| Crystal | Space group | System | Theory | Remark | Result |
|---|---|---|---|---|---|
| ML MoTe₂/PdBi₂ interface | - | - | ML-r2SCAN+rVV10 | - | rigid work of separation 0.3 J m⁻² |
| EuCuScS3 | Cmcm | (010) surface, from the bulk band edges | ML-HSE06 | - | VBM depth below vacuum 3.7 eV |
| TiSb₂ (101) on CsCl (110) | - | - | ML-r2SCAN+rVV10 with HSE06 band edges | this method failed a lab check | electron injection barrier 2.5 eV |
| Al₀.₆Mg₀.₂₁Ge₀.₁₉Ox glass | - | - | ML-r2SCAN+rVV10 | a learned potential made the glass | ΔE_form -2.8 eV per atom |